Surrogate-model predictions

[surrogate HSE06] α-Al2O3 (R-3c), Te on the O sublattice immediately neighbouring the Sc_Al substitutional defect: stabilization energy of the pair in Sc_Al(0) + Te_O(+3) → Sc_Al–Te_O(+3) = 0.89 eV
[surrogate r2SCAN] bixbyite In2O3, +2 state of mobile interstitial Ta: long-range migration barrier = 1.65 eV
[ML-HSE06] 3C-SiC, As on C's site next to C on Si's site: neutral-state association energy = 1.23 eV
[ML-estimated HSE06] monoclinic HfO2 (P21/c), titanium at a hafnium site paired with a Mn_i interstitial (remark: shallow levels aren't counted): ε(+3/+2) above the valence band maximum = 2.15 eV
[ML-predicted r2SCAN] GaN, Ta atom at an interstitial site carrying total charge 0, wurtzite: migration enthalpy = 1.33 eV
[estimated HSE06] silicon, Mn interstitial paired with Pd at a site normally held by Si at nearest-neighbour distance: binding energy (positive if they attract) (Pd_Si(0) + Mn_i(+2) → Pd_Si–Mn_i(+2)) = 0.93 eV
[surrogate HSE06] zinc-blende GaAs, interstitial Cl paired with B occupying one Ga site at nearest-neighbour distance: equilibrium binding energy at mid-gap = 0.42 eV
[surrogate HSE06] monoclinic ZrO2, Nb on Zr's site next to interstitial Li (remark: shallow levels aren't counted): ε(+2/+1) − E_V = 3.57 eV